Estimated by a model fitted to DFT

Compound & Functional & Remark & W$_{sep}$ [J m⁻²] \\
\hline
CaTi$_{2}$O$_{4}$(010) [Cmcm]/TiN(100) [Fm$\bar{3}$m] & ML-estimated r²SCAN+rVV10 & - & 2.28 \\
Co(0001) on SiO2(110) (rutile structure) & ML-estimated r²SCAN+rVV10 & this method failed a lab check: a work of adhesion's change between two substrates & 1.16 \\
I4/mmm In(110) on R-3c GaF3(10-14) & ML-estimated r²SCAN+rVV10 & this method failed a lab check: work of separation & 0.52 \\
CuAu(110) [P4/mmm]/Mo(110) [Im$\bar{3}$m] & ML-estimated r²SCAN+rVV10 & - & 4.06 \\